Surrogate-model predictions

When cubic HfN(100) grown on hexagonal Ti<sub>2</sub>GaC(0001) is calculated with ML-r²SCAN+rVV10, the work of interfacial separation is 2.7 J m⁻².

When In(101) on CaMoO4(112) (scheelite structure) is calculated with ML-r²SCAN+rVV10 (remark: this method failed a lab check: a work of adhesion's change between two substrates), the work of separation (WoS) is 0.42 J m⁻².